ML-r²SCAN gives orthorhombic DyAsSe (Immm) a best-axis ρλ of 51.6 ×10⁻¹⁶ Ω m². ML-r²SCAN predicts that orthorhombic ZrAgLa$_4$O (Cmcm) has a best-axis ρλ of 19.4 ×10⁻¹⁶ Ω m². ML-r²SCAN+rVV10 predicts that YTiHf3 (C2/m) has a best-axis ρλ of 16.3 ×10⁻¹⁶ Ω m². ML-r²SCAN predicts that Y2Ni2Pt3 (C2/m) has a best-axis ρλ of 14.6 ×10⁻¹⁶ Ω m². ML-r²SCAN predicts that tetragonal La$_8$BAs$_3$Te$_4$ (I4/mmm) has a best-axis ρλ of 26.0 ×10⁻¹⁶ Ω m². ML-r²SCAN predicts that tetragonal Ga$_8$Co$_{11}$Cr$_5$ (P$\bar{4}$2m) has a best-axis ρλ of 19.4 ×10⁻¹⁶ Ω m². ML-r²SCAN+rVV10 predicts that trigonal Bi$_2$Au$_2$CaSr (P$\bar{3}$m1) has a best-axis ρλ of 158 ×10⁻¹⁶ Ω m². ML-r²SCAN gives rhombohedral Se$_6$AuGa (R$\bar{3}$) a best-axis ρλ of 48.9 ×10⁻¹⁶ Ω m². ML-r²SCAN predicts that tetragonal RuMnSc (I4mm) has a best-axis ρλ of 16.2 ×10⁻¹⁶ Ω m². ML-r²SCAN predicts that orthorhombic PdSrBa$_2$ (Pnna) has a best-axis ρλ of 66.9 ×10⁻¹⁶ Ω m². ML-r²SCAN gives hexagonal Ir$_3$SrB$_2$ (P6/mmm) a best-axis ρλ of 19.4 ×10⁻¹⁶ Ω m². ML-r²SCAN predicts that monoclinic Ni$_3$Sc$_4$Zr$_2$N$_3$ (C2/c) has a best-axis ρλ of 17.8 ×10⁻¹⁶ Ω m².